Formula & Symmetry & Method & Remark & Result \\
\hline
TiBe4In3Se4S5 & Cm & ML-r2SCAN & without LO-TO splitting & top zone-centre optical mode 574 cm⁻¹ \\
AsH2InS4 & P-1 & ML-r2SCAN & - & Tr(κL)/3 of the isotopically pure material at 300 K (BTE, r2SCAN functional) 1.52 W/(m K) \\